# Surrogate-model predictions for real and hypothetical materials (not simulated directly)

ML-r²SCAN+U, with HSE06's ε∞ gives orthorhombic Cu4B6O13 in #53 a static dielectric constant of 6.24.
ML-r²SCAN+rVV10 with HSE06 band edges predicts that a hexagonal TaB2(10-11) contact to hexagonal MoSe2(0001) (remark: this method failed a lab check) has an electron barrier of 0.41 eV.
ML-r²SCAN predicts that cubic KSrTbWO6 in #216 (absolute temperature 300 K) has an isotopically pure lattice thermal conductivity of 2.16 W/(m K).
ML-r²SCAN gives hafnium dissolved at low concentration in hexagonal Re in #194 a heat of solution from its element of 0.28 eV.
ML-r²SCAN+U+rVV10 gives monoclinic WMoO6 in #14 an estimated band gap of 1.89 eV.
ML-HSE06 gives the (101) surface of Ca2ZnO3 in Pnma (from the bulk band edges) an ionization energy of 4.96 eV.
ML-r²SCAN+U predicts that RbCrUO6 in P21/c has a hole mass of 28.1 m_e.
ML-r²SCAN+rVV10 gives V(110) in contact with B-ended ScB2(11−21) (remark: this method failed a lab check) a work of separation of 5.61 J/m².
ML-r²SCAN+rVV10 with HSE06 band edges gives CuPd(110) in contact with MgTiO3(0001) an electron barrier of 2.39 eV.
ML-r²SCAN gives amorphous S90Fe10 at 2.463 g/cm³ (remark: a learned potential made the glass) a static dielectric constant of 8.7.
ML-r²SCAN with HSE06 band edges gives a N dopant on an O site in tetragonal CsRbUO4 in #139 (growth conditions giving the lowest defect formation energy) (remark: further charges may be stable) a formation energy with Fermi level in mid gap of 3.03 eV.
ML-HSE06 + spin-orbit coupling gives the interface of HgxCd1−xSe (x = 0.1875) with InAs1−xPx (x = 0.5625), coherently strained to (001)-oriented GaSb (remark: this method failed a lab check) a hole barrier from the first layer into the second of -0.47 eV.
ML-r²SCAN gives SrCrHfP2 in I-4m2 a shear modulus of 35.2 GPa.
ML-r²SCAN+rVV10 with HSE06 band edges predicts that P-62m TaN(10-10) on Pna21 MgSiN2(010) (remark: this method failed a lab check) has an electron barrier of 2.79 eV.
ML-r²SCAN gives rhombohedral Sr3As2S6 in #161 (absolute temperature 300 K) an isotopically pure lattice thermal conductivity of 0.48 W/(m K).
ML-r²SCAN+rVV10 gives amorphous As6In90Sb4 (remark: a learned potential made the glass) a formation energy of -0.01 eV/atom.